# Predictions of a model fitted to DFT for materials that may not exist (not simulated directly)

1. GeSbS glass (atomic ratio Ge:Sb:S = 32:30:38): ML-r2SCAN+rVV10 (remark: a learned potential made the glass) ρ 4.49 g cm⁻³
2. WN on AlGaAs2(001): ML-r²SCAN interface energy E_int -1.28 J/m²
3. tetragonal Co₄PdAg₅ (P4/mmm): ML-r²SCAN plasma energy ħω_p 5.96 eV
4. Fd-3m MgCu₂(100) deposited on Immm CsO(010): ML-r2SCAN+rVV10 (remark: this method failed a lab check) work of interfacial separation 0.97 J/m²
5. amorphous Ta55Si38Sr7 oxynitride with 13% N: ML-r2SCAN with HSE06's shift (remark: a learned potential made the glass; this method failed a lab check) estimated Tauc optical gap 4.17 eV
6. orthorhombic SrLiAgGeSe₄ (Pbam): ML-r2SCAN+rVV10 rigidity modulus 18.2 GPa
7. Os on ZnSe(001): ML-r²SCAN interface energy E_int 2.43 J/m²
8. Sr3ScMoO6 (R-3c): ML-r²SCAN (remark: without LO-TO splitting) maximum zone-center phonon frequency (no LO-TO splitting) 617 cm^-1
9. tetragonal MnZrO (P4/nmm): ML-PBEsol with spin–orbit coupling electron-phonon resistivity at 300 K 62 μΩ-cm
10. Al–B–Nb–Si–O glass (15.6 at.% Al, 8.7 at.% B, 6.9 at.% Nb, 5.1 at.% Si and 63.8 at.% O): ML-r²SCAN (remark: a learned potential made the glass) dielectric constant κ (static) 7.8
11. bilayer ScAgP2S6: ML-r2SCAN+rVV10 (remark: this method failed a lab check) interlayer separation energy 0.242 J/m²
12. monoclinic ordered KCu₃Te₃.₅S₁.₅ (P2₁/m): ML-r²SCAN electron-phonon resistivity at 300 K 129 μΩ-cm
13. TaNi₂Ga on AlGaN₂(0001): ML-r2SCAN with HSE06 band edges (remark: this method failed a lab check) electron barrier height 1.33 eV
14. monoclinic ordered Sn₀.₈Si₀.₂O₂ (P2₁), Sn-on-O antisite defect, defect formation energy minimized over growth conditions: ML-r2SCAN with HSE06 band edges (remark: further charges may be stable) formation energy (EF = Eg/2) 1.67 eV
15. cubic ordered Ga₀.₈₇₅Al₀.₁₂₅As (F-43m), C-for-As substitution: ML-HSE06 (remark: further charges may be stable) (-1/0) defect level above the top of the valence band 0.04 eV
16. VSi2 (Cmcm), (010) surface: ML-r²SCAN work function φ 4.26 eV
17. (Ho,Li)Ox-inserted amorphous SiO₂/HfO₂ (inserted cations: 75% Ho, 25% Li): ML-r²SCAN (remark: a learned potential made the glass; this method failed a lab check; the HfO2 is largely crystalline) ΔVth -0.540 V
18. Ir7Sn5 (P-1): ML-r²SCAN plasma energy ħω_p 2.69 eV
19. post-aragonite barium carbonate, Cl-for-O substitution: ML-r2SCAN with HSE06 band edges (remark: further charges may be stable) (0/+1) defect level above the top of the valence band 3.54 eV
20. LiMn2Al4Os3 (P213): ML-r²SCAN ion-clamped dielectric constant (r²SCAN) 18.4
21. hexagonal Cr₃Ir₄ (P-6m2): ML-r²SCAN estimated band gap 0.00 eV
22. tetragonal La₂Ni₄InP₃(112) surface (P-4m2): ML-r²SCAN work function φ 3.64 eV
23. monoclinic Cd₃Ni₃Ir₂Pd₇ (C2/m): ML-r²SCAN enthalpy of formation -0.07 eV/atom
24. trigonal Ba₃Fe₂TeO₉ (P-3c1): ML-r2SCAN+U effective mass of holes 3.4 m_0
25. HfTiSe glass (atomic ratio Hf:Ti:Se = 42:41:17): ML-r2SCAN with HSE06's shift (remark: a learned potential made the glass; this method failed a lab check) estimated Tauc optical gap 2.77 eV
26. SnSiSeS glass (atomic ratio Sn:Si:Se:S = 13:10:57:20): ML-r2SCAN+D3 (remark: a learned potential made the glass) energy of formation per atom -0.24 eV/atom
27. Si–Zn–La–O glass (24 at.% Si, 8.5 at.% Zn, 4.4 at.% La and 63.1 at.% O): ML-r2SCAN with HSE06's shift (remark: a learned potential made the glass; this method failed a lab check) estimated Tauc optical gap 5.90 eV
28. orthorhombic CaAu₄Al (Cmcm): ML-r²SCAN (remark: without LO-TO splitting) maximum zone-center phonon frequency (no LO-TO splitting) 309 cm^-1
29. β-(AlₓGa₁₋ₓ)₂O₃ (x = 0.375)/β-AlₓIn₁₋ₓGaO₃ (x = 0.5) on a (010) β-In₂O₃ substrate: an ML model of a dielectric-dependent hybrid with spin–orbit coupling (remark: this method failed a lab check) valence band step from β-Al₀.₅In₀.₅GaO₃ to β-Al₀.₇₅Ga₁.₂₅O₃ -0.11 eV
30. triclinic Mn₂₆H₂₂O₂N₆S₁₆(010) surface (P-1): ML-r2SCAN+rVV10 ionization energy 4.80 eV
31. monoclinic dibarium germanate (Ba₂GeO₄) (P2₁/c), (001) slab, from the bulk band edges: ML-HSE06 ionization energy 5.09 eV
32. (Tl,Ag)Ox-inserted amorphous SiO₂/HfO₂ (inserted cations: 75% Tl, 25% Ag): ML-r²SCAN (remark: a learned potential made the glass; this method failed a lab check; the HfO2 is largely crystalline) ΔVth -1.097 V